In place of calculations or measurements, all entries below give a machine-learned model's estimate of what the named method would yield. Some random noise has been added.

Estimated relaxed work of separation (cost per unit area of detaching the film, with the impurity on the more favourable face) for SrF2(111) (fluorite structure) covered first with a sheet density of 1.2e15 Mn atoms per cm² and then with Ru(0001) (remark: not checked against measurements) (ML-estimated r2SCAN): 0.79 J/m².
Result for the Rh(111)/Hf-ended SrHfO3(101) (orthorhombic perovskite structure) interface with S at an areal density of 9.8 nm^-2 (remark: not checked against measurements), ML-estimated r2SCAN level, separation energy per unit area (after relaxation, impurity kept on the side that minimizes the energy): 0.3 J/m².
For reference, the ML-estimated r2SCAN+rVV10 work of adhesion (energy per area to part the interface into relaxed surfaces, leaving the impurity where the energy is lower) for a film of Cr(110) on CaF2(111) (fluorite structure) with N at a coverage of 3/4 ML at the interface (remark: this method failed a lab check: a work of adhesion's change between two substrates) is 0.5 J/m².
Our ML-estimated r2SCAN+rVV10 estimate of the relaxed film-substrate work of separation for Au(111) in contact with TiSi2(001) (C49 structure) across an interface containing H at 6.7 atoms per nm² (remark: this method has passed no lab check, and failed one on pairs that react) is about 1.6 J/m2.
The relaxed interfacial work of separation that ML-estimated r2SCAN+rVV10 assigns to Co(0001) on Sn-ended orthorhombic perovskite-type SrSnO3(010) with 13.3 atoms/nm² of Zr between them (remark: this method failed a lab check: a work of adhesion's change between two substrates) is 4.45 J/m2.
Based on ML-estimated r2SCAN, the separation energy per unit area (after relaxation, impurity kept on the side that minimizes the energy) for RuAl(110) on Sr-ended SrZrO3(101) (orthorhombic perovskite structure) with F at a dose of 4.5e14 cm^-2 where the two meet (remark: not checked against measurements) is estimated at 0.6 J/m².
Density functional theory with ML-estimated r2SCAN+rVV10 puts the relaxed work of separation (cost per unit area of detaching the film, with the impurity on the more favourable face) for Y(0001) on Ta-ended CuAl2-type Ta2B(001) with H at an areal density of 8.2 nm^-2 trapped beneath the film (remark: this method has passed no lab check, and failed one on pairs that react) at 2.7 J/m².
For the relaxed adhesion energy (work per area to split the interface, minimized over which surface keeps the impurity) for Au(001)/caesium chloride-type RuSi(110) with Si at 8.4 atoms per nm² between film and substrate (remark: this method has passed no lab check, and failed one on pairs that react), the ML-estimated r2SCAN+rVV10 value is about 2.7 J/m2.
Based on ML-estimated r2SCAN+rVV10, the work of separation for the Ag(111)/ZrO2-ended cubic perovskite-type BaZrO3(001) interface with a sheet density of 1.4e15 S atoms per cm² (remark: this method failed a lab check: a work of adhesion's change between two substrates) is estimated at 0.6 J/m2.
The table lists the ML-estimated r2SCAN relaxed film-substrate work of separation for the Ba(110)/Ni2Si(210) (Co2Si structure) stack with 3.2e14 C atoms per square centimetre between the layers (remark: not checked against measurements) as 1.9 J/m².
